Estimates, from a fitted model

# ML-estimated formation enthalpy [eV/atom]; ML-estimated total thermal conductivity [W/(m K)]
SbCl2O is -1.1, 1.29
YSi3 is -0.43, 19.1
Ba2C is -0.02, 1.54
NbAl0.88Cu1.12 is -0.30, 17.1
Sr3SiAg3I5 is -1.1, 0.374
Zr0.5Ti0.5H1.5 is -0.50, 19.7
AgTlMnS2 is -0.53, 0.59
AlGdH6 is -0.33, 4.22
OsGe3 is -0.10, 7.5
Pt34Se11 (P2_1/c) is -0.08, 7.7
TmHf3N5 is -1.9, 4.31
SrS2O3 is -2.0, 2.14
YbFeSe3 is -1.1, 1.47
AlGe is -0.05, 10.3
hafnium(IV) bromide is -1.6, 0.90
Cu6P4S9 (P1) is -0.28, 1.74
HS is -0.12, 2.67
CoSe0.623S0.267 is -0.40, 2.63
CdNi2 (I4/mcm) is -0.02, 33.7
Zn2In is -0.01, 88
VGa is -0.30, 19.2
Ge4MgO9 is -2.2, 5.7
Ba2Sn is -0.68, 0.70
ZrCu3Br5 is -1.0, 0.86